Approximate values from a learned model for possibly hypothetical materials (not first-principles results).

- SiO (space group Cmc2$_1$): ML-r2SCAN+rVV10 vibrational free energy (600 K) -9 meV/atom
- Al$_7$Co$_8$Cu (space group Pm$\bar{3}$m): ML-revTPSS states at Fermi level 0.34 per eV per atom